## rhombohedral RuRh$_2$PtSi$_4$ in R-3m
ML-DFT-r2SCAN results
imaginary part of the interband dielectric function at 1 eV: 20

## cubic SrY in Fd-3m
ML-DFT-r2SCAN results
imaginary part of the interband dielectric function at 1 eV: 28

## orthorhombic La$_3$SbP$_2$ in Immm
ML-r²SCAN+rVV10 results
imaginary part of the interband dielectric function at 1 eV: 10

## tetragonal Sr$_3$Cu$_2$ in P4/mbm
ML-DFT-r2SCAN results
imaginary part of the interband dielectric function at 1 eV: 32

## tetragonal Co$_2$Pd$_3$GeSi$_4$ in P-4m2
ML-DFT-r2SCAN results
imaginary part of the interband dielectric function at 1 eV: 25

## orthorhombic Sc$_3$RhB$_2$ in Pmmm
ML-DFT-r2SCAN results
imaginary part of the interband dielectric function at 1 eV: 26

## monoclinic CeCrOSe$_2$ in C2/m
ML-DFT-r2SCAN results
imaginary part of the interband dielectric function at 1 eV: 2.4

## hexagonal Y$_6$NiP$_2$ in P-62m
ML-DFT-r2SCAN results
imaginary part of the interband dielectric function at 1 eV: 25

## trigonal BaRaGa$_4$NiAg$_3$ in P3m1
ML-DFT-r2SCAN results
imaginary part of the interband dielectric function at 1 eV: 27

## hexagonal BaNi$_3$Ge$_2$ in P6$_3$/mmc
ML-DFT-r2SCAN results
imaginary part of the interband dielectric function at 1 eV: 21

## orthorhombic Sc$_8$Fe$_4$GeTe$_4$P$_6$ in Amm2
ML-DFT-r2SCAN results
imaginary part of the interband dielectric function at 1 eV: 17

## La2YCu2 in P4/mbm
ML-DFT-r2SCAN results
imaginary part of the interband dielectric function at 1 eV: 48